{"compound": "Ga0.4375In0.5625As/GaAs interface, strained to InP (110)", "method": "ML-HSE06 with spin–orbit coupling", "remark": "this method failed a lab check", "VBO (In0.5625Ga0.4375As − GaAs) [eV]": -0.11}